Learned estimates of DFT results for real and hypothetical materials (not first-principles results)

Calculations on sodium oxide (Na2O) (Fm-3m, cubic) with ML-DFT-r2SCAN yield a bulk modulus B of 54 GPa.
With ML-DFT-r2SCAN, we obtain for Hf2Co2Au (P4/mbm, tetragonal) a bulk modulus B of 157 GPa.
With ML-r2SCAN+rVV10, we obtain for La2O2S (P-3m1) a bulk modulus B of 108 GPa.
With ML-DFT-r2SCAN, we obtain for LaRu2Cd (Fm-3m, cubic) a bulk modulus B of 111 GPa.
With ML-DFT-r2SCAN, we obtain for BiCu3Ti4O12 (Im-3, cubic) a bulk modulus B of 224 GPa.
Calculations on Mg3ZnSe4 (I4_1md, tetragonal) with ML-DFT-PBEsol yield a bulk modulus B of 50 GPa.
With ML-DFT-r2SCAN, we obtain for H6SiLi3ONF5 (Pnma) a bulk modulus B of 40 GPa.
With ML-DFT-r2SCAN, we obtain for TiTa6Ca6 (P6/mmm, hexagonal) a bulk modulus B of 47 GPa.
With ML-DFT-r2SCAN, we obtain for CuAu2ZnAl (P3m1, trigonal) a bulk modulus B of 128 GPa.
Calculations on ScIrGa2 (Cmcm, orthorhombic) with ML-DFT-r2SCAN yield a bulk modulus B of 129 GPa.
Calculations on Li2CoW2O8 (R32, rhombohedral) with ML-r2SCAN+U yield a bulk modulus B of 90 GPa.
Calculations on La3Sc10SnS7 (P-6m2) with ML-DFT-PBEsol yield a bulk modulus B of 85 GPa.
With ML-DFT-r2SCAN, we obtain for Sn3Al (P63/m) a bulk modulus B of 46 GPa.
With ML-DFT-r2SCAN, we obtain for BaPb(Cl2)2 (P-1, triclinic) a bulk modulus B of 28 GPa.
With ML-DFT-r2SCAN, we obtain for Mn2Cu3Ga (P-3m1) a bulk modulus B of 126 GPa.
Calculations on LaPd2Bi (Pmmn, orthorhombic) with ML-DFT-r2SCAN yield a bulk modulus B of 81 GPa.
With ML-r2SCAN+U, we obtain for Sc2CuCeO6 (P21/c) a bulk modulus B of 159 GPa.
Calculations on PrCo3Ni23B8 (I4/mcm, tetragonal) with ML-DFT-r2SCAN yield a bulk modulus B of 226 GPa.
With ML-DFT-r2SCAN, we obtain for Sr3La7Zn6Co3Ni6 (P2_1/m, monoclinic) a bulk modulus B of 47 GPa.
With ML-r2SCAN+rVV10, we obtain for C19H15FeNO3 (P-1, triclinic) a bulk modulus B of 13 GPa.
Calculations on TiV3In2Bi2PdRu3 (P2_1/c, monoclinic) with ML-DFT-r2SCAN yield a bulk modulus B of 118 GPa.
Calculations on La2Mn2Ge2MoC2 (P21/m) with ML-DFT-PBEsol yield a bulk modulus B of 130 GPa.
Calculations on VMn4Ga3 (Pmm2, orthorhombic) with ML-DFT-r2SCAN yield a bulk modulus B of 90 GPa.
Calculations on Pb4Ag4BAs3Se12 (R3) with ML-DFT-r2SCAN yield a bulk modulus B of 27 GPa.